Among its properties, Y5B2C5 has an ML-estimated thermal expansion coefficient of 11.3 10⁻⁶/K.